intermetallic MgZrIrGa (F-43m)
functional: ML-HSE06
estimated band-gap energy: 0.97 eV

potassium manganese tin bromide K2MnSnBr6 (R-3)
functional: ML-HSE06
estimated band-gap energy: 3.29 eV

C15H14F3N3O3 (P-1)
functional: ML-HSE06
estimated band-gap energy: 3.79 eV

K3H5As4O14 (C2/c)
functional: ML-HSE06
estimated band-gap energy: 5.75 eV

barium palladium zirconium silicide BaPdZrSi2 (I4mm)
functional: ML-HSE06
estimated band-gap energy: 0.00 eV

C14H12O4S (Cc)
functional: ML-HSE06
estimated band-gap energy: 4.10 eV

Sr2ZrSe2S2 (I4/mmm)
functional: ML-HSE06
estimated band-gap energy: 1.21 eV

aluminum scandium nitride AlScN2 (P-4m2)
functional: ML-HSE06
estimated band-gap energy: 3.89 eV

Na2H2Te (C2/c)
functional: ML-HSE06
estimated band-gap energy: 3.80 eV

Na3Pd2Pt3Se4O18 (Pm)
functional: ML-HSE06
estimated band-gap energy: 1.55 eV

lanthanum yttrium scandium germanide LaY2ScGe4 (R-3m)
functional: ML-HSE06
estimated band-gap energy: 0.00 eV

Sb11MnO11(SO3)6F (P1)
functional: ML-HSE06
estimated band-gap energy: 3.82 eV

rubidium sodium strontium selenide RbNa5Sr3Se6 (P2_1/m)
functional: ML-PBE0
estimated band-gap energy: 3.83 eV

Ca2Mn3ZnMoO10 (P-1)
functional: ML-HSE06
estimated band-gap energy: 1.48 eV

La11Ta5O28 (C2/m)
functional: ML-HSE06
estimated band-gap energy: 1.30 eV

silver gallium tungsten oxide AgGaW2O6 (P2_1/c)
functional: ML-HSE06
estimated band-gap energy: 1.21 eV

copper cadmium gallium sulfide CuCdGaS3 (Cm)
functional: ML-HSE06 with spin-orbit coupling
estimated band-gap energy: 1.45 eV

NH4Sc(SO4)2·2H2O (P1)
functional: ML-HSE06
estimated band-gap energy: 6.92 eV

Mg2Sn (Fm-3m)
functional: ML-HSE06
estimated band-gap energy: 0.23 eV

C24H26Mo4O14Zn (P-1)
functional: ML-HSE06
estimated band-gap energy: 3.37 eV

Ba4TaSb2RuO12 (P-1)
functional: ML-HSE06
estimated band-gap energy: 1.53 eV

C4H12N12Na2O6 (C2/m)
functional: ML-HSE06
estimated band-gap energy: 3.25 eV

NaCd2PO4 (Pmn2_1)
functional: ML-HSE06
estimated band-gap energy: 1.92 eV

cesium titanium bromide CsTiBr3 (C2/m)
functional: ML-HSE06
estimated band-gap energy: 2.50 eV